ML-GW (G0W0@r²SCAN) predicts that Ti2O9P2 (C2/m) has a predicted band gap of 5.4 eV.

ML-r2SCAN meta-GGA predicts that Ho2Rh3Ge5 (Ibam) (remark: 4f levels left out) has a predicted band gap of 0.0 eV.

ML-r²SCAN+rVV10 gives Ti2NbS2 (2L) (remark: this method failed a lab check) a work of separation of 0.46 J/m².

ML-r2SCAN meta-GGA gives the (100) surface of CuMg2Te3 (Imm2) an adsorption energy of O by r2SCAN of 0.7 eV.

ML-r²SCAN+rVV10 predicts that the Al(001)/K-terminated KMgF3(001) interface (remark: this method failed a lab check) has a work of separation of 0.2 J/m².

ML-HSE06 hybrid DFT gives Al24VB7N32 (P1) a predicted band gap of 3.0 eV.

ML-r²SCAN+rVV10 with HSE06 band edges gives cubic InP(110) covered by cubic InP(100) a valence offset (film less substrate) of 0.0 eV.

ML-r²SCAN+rVV10 predicts that the (101) surface of Li2Se (Pnma) has an ionization potential of 4.7 eV.